Estimates for ideal, clean interfaces

We ran ML-predicted r2SCAN+rVV10 on P4/mmm BaNb7O9(001) on F-43m BN(110) (remark: this method failed a lab check: work of separation) and found that its work of interfacial separation is 1.11 J m-2.

When the Fm$\bar{3}$m K$_2$O(111)/R$\bar{3}$m La$_2$GeI$_2$(0001) interface is calculated with ML-predicted r2SCAN+rVV10, the work of interfacial separation is 0.38 J m-2.

When Fm-3m HoTe(100) on Pm-3m AuZn(110) is calculated with ML-predicted r2SCAN+rVV10, the work of interfacial separation is 1.44 J m-2.

We ran ML-predicted r2SCAN+rVV10 on the Fm$\bar{3}$m Pt(100)/P4$_2$/n Hf$_3$Ge(100) interface and found that its work of interfacial separation is 5.96 J m-2.

We ran ML-predicted r2SCAN+rVV10 on the Im$\bar{3}$m Ta(100)/I4$_1$/amd Zr$_9$S$_2$(001) interface and found that its work of interfacial separation is 3.85 J m-2.

When Fm-3m Ca(100) on Fd-3m LaRu2(100) is calculated with ML-predicted r2SCAN+rVV10, the work of interfacial separation is 2.07 J m-2.

When the Fm$\bar{3}$m ThN(100)/Pm$\bar{3}$m HoRh(100) interface is calculated with ML-predicted r2SCAN+rVV10, the work of interfacial separation is 3.11 J m-2.

We ran ML-predicted r2SCAN+rVV10 on the Fm$\bar{3}$m InTe(111)/Cmmm BiTi$_8$O$_7$(010) interface and found that its work of interfacial separation is 1.07 J m-2.

We ran ML-predicted r2SCAN+rVV10 on the Fm$\bar{3}$m Ir(110)/R$\bar{3}$m Ba$_3$V$_2$O$_8$(01$\bar{1}$2) interface (remark: this method failed a lab check: work of separation) and found that its work of interfacial separation is 1.11 J m-2.

When the I4/mcm Co$_2$B(101)/I4/mmm Bi$_2$O$_2$Se(101) interface is calculated with ML-predicted r2SCAN+rVV10 (remark: this method failed a lab check: work of separation), the work of interfacial separation is 1.27 J m-2.

When the Pmmn Cu$_3$Ge(100)/Pm$\bar{3}$m RuAl(110) interface is calculated with ML-predicted r2SCAN+rVV10, the work of interfacial separation is 3.37 J m-2.

When the Pt(111)–W-ended WC(0001) interface is calculated with ML-predicted r2SCAN+rVV10 (remark: this method has passed no lab check, and failed one on pairs that react), the work of separation (WoS) is 5.69 J m-2.